These calculated values have been blurred a little, so none is exact

β-Si3N4 (P6_3/m), C_Si–Ti_Si pair
functional: approximate HSE06 hybrid DFT
binding energy of the complex (positive if bound) for C_Si′′ + Ti_Si′ -> (C_Si–Ti_Si)′′′: 0.1 eV

monoclinic ZrO2, Ti_Zr–F_i pair
functional: approximate HSE06 hybrid DFT
remark: the host may rearrange around Ti_Zr–F_i(0); Ti_Zr–F_i can rearrange into a lower defect; the host may rearrange around F_i(0); F_i can rearrange into a lower defect
binding energy of the complex (positive if bound) for neutral defects: -0.04 eV

wurtzite GaN, C_N–Cd_Ga pair
functional: approximate HSE06 hybrid DFT
binding energy of the complex (positive if bound) for C_N^{×} + Cd_Ga′ -> (C_N–Cd_Ga)′: 1.06 eV

cubic BAs (F-43m), Si on As's site next to Si on As's site
functional: approximate HSE06 hybrid DFT
binding energy of the complex (positive if bound) for Si_As′ + Si_As′ + h⁺ -> (Si_As–Si_As)′: -0.01 eV

rock-salt MgO, N_O–Sc_Mg pair
functional: approximate HSE06 hybrid DFT
binding energy of the complex (positive if bound) for E_F at midgap: 1 eV

monoclinic Ga2O3, Li_Ga–S_O pair
functional: approximate HSE06 hybrid DFT
binding energy of the complex (positive if bound) for neutral defects: 2.3 eV

zinc-blende InP (F-43m), P_In–Se_P pair
functional: approximate HSE06 hybrid DFT
binding energy of the complex (positive if bound) for E_F at the VBM: -1.14 eV

4H-SiC (P63mc), vacancy of C next to a vacancy of C
functional: approximate HSE06 hybrid DFT
binding energy of the complex (positive if bound) for V_C′ + V_C^{×} -> (V_C–V_C)′: 2.07 eV

tetragonal SrTiO3 (I4/mcm), Nb on Ti's site next to Sc on Ti's site
functional: approximate HSE06 hybrid DFT
remark: sensitive to the host's soft mode; the perfect host can distort, which the reference lacks
binding energy of the complex (positive if bound) for Nb_Ti^{•} + Sc_Ti′ -> (Nb_Ti–Sc_Ti)^{×}: -0.04 eV

wurtzite AlN (P63mc), B on Al's site next to B on Al's site
functional: approximate HSE06 hybrid DFT
binding energy of the complex (positive if bound) for B_Al^{×} + B_Al^{•} -> (B_Al–B_Al)^{•}: 0.44 eV

alpha-Al2O3 (R-3c), Zn_Al–V_O pair
functional: approximate HSE06 hybrid DFT
binding energy of the complex (positive if bound) for Zn_Al′ + V_O^{×} -> (Zn_Al–V_O)′: 1.25 eV

anatase TiO2 (I4_1/amd), Y_Ti–H_i pair
functional: approximate HSE06 hybrid DFT
binding energy of the complex (positive if bound) for Y_Ti′ + H_i^{•} -> (Y_Ti–H_i)^{×}: 0.07 eV

monoclinic HfO2 (P21/c), La on Hf's site next to Sn on Hf's site
functional: approximate HSE06 hybrid DFT
remark: the host may rearrange around La_Hf–Sn_Hf(+1); the host may rearrange around La_Hf(+1)
binding energy of the complex (positive if bound) for La_Hf^{•} + Sn_Hf^{×} -> (La_Hf–Sn_Hf)^{•}: 0.3 eV

2H-MoS2 (P6_3/mmc), Ti_Mo–V_Mo pair
functional: approximate HSE06 hybrid DFT
binding energy of the complex (positive if bound) for Ti_Mo′ + V_Mo^{×} -> (Ti_Mo–V_Mo)′: 1.27 eV

HfZrO4 (Pc), C_O–Y_Zr pair, ordered alloy phase
functional: approximate HSE06 hybrid DFT
remark: the host may rearrange around C_O(+4)
binding energy of the complex (positive if bound) for E_F at midgap: 0.89 eV

diamond (C), B_C–V_C pair
functional: approximate HSE06 hybrid DFT
binding energy of the complex (positive if bound) for E_F at the VBM: 3.1 eV

diamond cubic Si (Fd-3m), As on Si's site next to N on Si's site
functional: approximate HSE06 hybrid DFT
binding energy of the complex (positive if bound) for E_F at the VBM: 0.17 eV

HfSiO4 (I41/amd), Si on Hf's site next to a vacancy of O
functional: approximate HSE06 hybrid DFT
binding energy of the complex (positive if bound) for Si_Hf′ + V_O^{×} -> (Si_Hf–V_O)′: 1.17 eV

wurtzite ZnO, Ga_Zn–Na_Zn pair
functional: approximate HSE06 hybrid DFT
remark: a level of Na_Zn may be missing
binding energy of the complex (positive if bound) for Ga_Zn^{•} + Na_Zn′ -> (Ga_Zn–Na_Zn)^{×}: 0.41 eV

InGaZnO4 (P2/m), Mg_Zn–V_In pair, ordered alloy phase
functional: approximate HSE06 hybrid DFT
remark: Mg_Zn–v_In(-2) can rearrange into a lower defect; Mg_Zn–v_In can rearrange into a lower defect
binding energy of the complex (positive if bound) for Mg_Zn^{×} + V_In′′ -> (Mg_Zn–V_In)′′: 0.18 eV

α-quartz SiO2 (P3_221), Ga_Si–P_Si pair
functional: approximate HSE06 hybrid DFT
binding energy of the complex (positive if bound) for E_F at midgap: 1.37 eV

sinoite (Si2N2O), C_N–C_N pair
functional: approximate HSE06 hybrid DFT
binding energy of the complex (positive if bound) for C_N′ + C_N′ -> (C_N–C_N)′′: -1.02 eV

zinc-blende GaAs (F-43m), Ga_As–In_Ga pair
functional: approximate HSE06 hybrid DFT
binding energy of the complex (positive if bound) for Ga_As^{•} + In_Ga^{×} -> (Ga_As–In_Ga)^{•}: 0.26 eV

bixbyite In2O3 (Ia-3), Hf on In's site next to Mg on In's site
functional: approximate HSE06 hybrid DFT
binding energy of the complex (positive if bound) for E_F at the CBM: 0.38 eV

zinc-blende SiGe (F-43m), B_Ge–V_Si pair, ordered alloy phase
functional: approximate HSE06 hybrid DFT
binding energy of the complex (positive if bound) for E_F at the VBM: 0.43 eV

zircon-type ZrSiO4, La_Zr–N_O pair
functional: approximate HSE06 hybrid DFT
binding energy of the complex (positive if bound) for Fermi level at the host's own trapped electron's level: -0.78 eV